| Compound | Symmetry | System | Method | Remark | Result |
|---|---|---|---|---|---|
| YbEuPt6 | P2/m | (11-1) surface | ML-r²SCAN | - | work function 4.24 eV |
| junction between Ca0.5Pb0.5HfO3 and KTaO3, strained to SrTiO3 (001) | - | - | an ML model of a dielectric-dependent hybrid+SOC | this method failed a lab check | hole barrier from the first layer into the second 1.34 eV |
| Sr8GdY3Th8S12 | Cmmm | - | ML-r2SCAN+rVV10 | - | formation energy -1.64 eV per atom |
| a-Te15S85 | - | - | ML-r2SCAN with HSE06's shift | a learned potential made the glass; this method failed a lab check | estimated Tauc gap 1.66 eV |
| Mn3Cu9Pd3W | P6/mmm, No. 191 | (21-31) slab | ML-r²SCAN | - | work function 4.57 eV |
| amorphous Al51Se49 oxynitride with 35% N | - | - | ML-HSE | a learned potential made the glass | estimated gap with tail states 3.44 eV |
| Ca2PbTe3 | P4/nmm, No. 129 | - | ML-r2SCAN+rVV10 | - | electron effective mass 0.205 electron masses |
| MgCuN | C2/c | - | ML-HSE06+SOC | - | hole mass 0.77 m_e |
| β-Al1.25Ga0.75O3/β-Al0.75Ga1.25O3 on β-Ga2O3(001) | - | - | an ML model of a dielectric-dependent hybrid+SOC | this method failed a lab check | electron barrier from the first layer into the second -0.47 eV |
| ZnCrAsO6 | P4_2nm, No. 102 | Zn(i) diffusion, ion charge: 3, path: the easiest | ML-r2SCAN on a learned potential's paths | - | migration barrier 0.47 eV |
| Li2AcPuF8 | I-4, No. 82 | - | ML-r²SCAN | - | shear modulus 25.7 GPa |
| junction between Ge and SiGe (28.125% Ge), strained to GaAs (001) | - | - | ML-HSE06+SOC | this method failed a lab check | electron barrier from the first layer into the second -0.48 eV |
| a-Ge46C41N13 (ρ = 3.289 g/cm³) | - | - | ML-r2SCAN+rVV10 | a learned potential made the glass | formation energy 0.33 eV/atom |
| TiSnHfO6 | P-31c, No. 163 | - | ML-r²SCAN | - | shear modulus 104 GPa |
| Y(0001) on LaScO3(010) (orthorhombic perovskite structure) | - | - | ML-r2SCAN+rVV10 | this method failed a lab check | work of separation 2.43 J/m² |
| vivianite (Fe3(PO4)2·8H2O) | - | - | ML-r2SCAN+U | without LO-TO splitting | highest zone-center phonon 3670 cm⁻¹ |